Estimates for ideal, clean interfaces

diplatinum silicide (112) (I4/mmm) with a molybdenum mononitride (10-11) (P63mc) overlayer
functional: surrogate r²SCAN+rVV10
work of separation per unit area: 2.69 J m-2

P21/c Co2Al9(001) on P63/mmc Tc(10-10)
functional: surrogate r²SCAN+rVV10
work of separation per unit area: 4.31 J m-2